Estimates from a network trained on simulations (not simulated directly)

When ordered Ca0.5Sr0.5ZnSi in P-3m1 is calculated with ML-r²SCAN, the intensity reflection coefficient at 650 nm is 53.2 %.
When CuPt6W in Fm-3m is calculated with ML-r²SCAN, the intensity reflection coefficient at 650 nm is 68.9 %.
When Ca2Cu6Mg9Sr in P4_2/mmc is calculated with ML-r²SCAN, the intensity reflection coefficient at 650 nm is 82.9 %.
When LaNiCu in Pmma is calculated with ML-r²SCAN, the intensity reflection coefficient at 650 nm is 57.6 %.